Machine-learning estimates, not calculations

{"formula": "film of P6̄m2 indium monoselenide (0001) on I4̄2d CaGeN₂ (110)", "xc": "estimated r²SCAN+rVV10", "work of separation [J/m²]": 0.4}
{"formula": "film of I4₁/amd tin (100) on F4̄3m ErNiSb (110)", "xc": "estimated r²SCAN+rVV10", "remark": "this method failed a lab check: work of separation", "work of separation [J/m²]": 1.6}
{"formula": "film of P2₁/m Ta₂Se₃ (101̄) on Fm3̄m triiron silicide (110)", "xc": "estimated r²SCAN+rVV10", "work of separation [J/m²]": 1.4}
{"formula": "film of Pm3̄m SrHg (110) on Pnma calcium zirconate (100)", "xc": "estimated r²SCAN+rVV10", "remark": "this method failed a lab check: work of separation", "work of separation [J/m²]": 1.2}
{"formula": "film of P6₃/mmc titanium (101̄1) on R3̄m Ti₅Al₂C₃ (0001)", "xc": "estimated r²SCAN+rVV10", "work of separation [J/m²]": 4.1}
{"formula": "film of P4/nmm indium bismuthide (001) on P4₂/n Zr₃Si (100)", "xc": "estimated r²SCAN+rVV10", "work of separation [J/m²]": 2.2}
{"formula": "Rh(111) on TiO2(100) (rutile structure)", "xc": "estimated r²SCAN+rVV10", "remark": "this method failed a lab check: a work of adhesion's change between two substrates", "work of separation [J/m²]": 1.1}
{"formula": "P-4m2 InGaSb2(100) [zincblende (110)] on I41/amd LuVO4(100)", "xc": "estimated r²SCAN+rVV10", "work of separation [J/m²]": 0.6}
{"formula": "film of Pm3̄m FeNi₃ (111) on Im3̄m lithium (110)", "xc": "estimated r²SCAN+rVV10", "work of separation [J/m²]": 2.3}
{"formula": "film of Fm3̄m nickel (100) on I4/mmm Ca₂ZnN₂ (001)", "xc": "estimated r²SCAN+rVV10", "remark": "this method failed a lab check: work of separation", "work of separation [J/m²]": 1.1}
{"formula": "film of P6₂22 tantalum digermanide (101̄0) on P2₁/m PbTi₃O₇ (001)", "xc": "estimated r²SCAN+rVV10", "remark": "this method failed a lab check: work of separation", "work of separation [J/m²]": 1.9}
{"formula": "film of Ama2 Sr₂GeSe₄ (010) on Pm3̄m cesium auride (110)", "xc": "estimated r²SCAN+rVV10", "work of separation [J/m²]": 0.6}